BaSr<sub>2</sub>CoSn<sub>2</sub>O<sub>8</sub> (No. 164) (evaluated at temperature T = 300 K) was studied in ML-DFT-r2SCAN, where its thermal-conductivity-weighted median phonon group velocity equals 2.66 km/s.
ThCrCoSi<sub>2</sub> (No. 119) was studied in ML-DFT-r2SCAN, where its λ × ρ<sub>0</sub> equals 29.4 ×10⁻¹⁶ Ω m².